Machine-learned estimates follow: all values approximate what the named method would give, and none is a calculation or measurement. Some random noise has been added.

For the segregation energy (negative when the best interface site is more stable than a site inside the semiconductor) of an extra Co atom between lattice sites at the interface of SrGe (relaxed from COD 2311053) on Si(110) (remark: an idealized interface), ML-r2SCAN yields -1.9 eV.
For reference, the ML-r2SCAN interface segregation energy (referenced to the dopant inside the semiconductor, negative if the best interface site attracts it) for an interface between VGe2 (CrSi2 type) and Si(110) containing the Pd_i defect (remark: an idealized interface) is -1.8 eV.
This section concerns an interface between Lu5Si3 and Si(001) containing an interstitial Au atom (remark: an idealized interface), whose energy of segregation (dopant at the optimal interface site minus dopant in the semiconductor) in ML-r2SCAN is about -2.8 eV.
For the interfacial segregation energy of substitutional S where Cr3Ge meets SiGe(001) (remark: an idealized interface), ML-r2SCAN yields -2.32 eV.
ML-r2SCAN predicts the bulk-to-interface segregation energy for the Mn interstitial at the SiGe(110) face beneath a layer of Zr2Si (relaxed from COD 2310931) (remark: an idealized interface) to be about -1.8 eV.
According to ML-r2SCAN, the interface segregation energy for interstitial vanadium at the interface between LaSn3 (relaxed from COD 5910073) and Si(001) (remark: an idealized interface) equals -0.63 eV.
In this work, the segregation energy (negative when the best interface site is more stable than a site inside the semiconductor) for the Ag_i defect at the plane of contact between Rh and Si(001) (remark: an idealized interface) at the ML-r2SCAN level is -1.9 eV.
What does ML-r2SCAN give for the solute segregation energy (energy with the dopant at its preferred interface site less that with it in the semiconductor) of the N_i defect at the Sc/Ge(001) interface (remark: an idealized interface)? -3.4 eV.
The table lists the ML-r2SCAN dopant segregation energy (best interface site relative to the semiconductor interior, negative if the interface is preferred) for a single H interstitial at the interface between ScGe and Si(001) (remark: an idealized interface) as about -1.54 eV.
For the bulk-to-interface segregation energy for a single Ti interstitial located at the Si(001)/Er (hcp) boundary (remark: an idealized interface), the ML-r2SCAN value is -1.26 eV.
System: the Mg-on-Si substitution at the interface of YGa2 on SiGe(001) (remark: an idealized interface); functional: ML-r2SCAN; segregation energy (final minus initial energy as the dopant leaves the semiconductor interior for the best interface site): about -1.52 eV.
If you need the segregation energy (energy change on moving the dopant from inside the semiconductor to its most stable interface site) for a single Mo interstitial at the interface between CaSi (CrB type) and Ge(110) (remark: an idealized interface), ML-r2SCAN gives -1.1 eV.
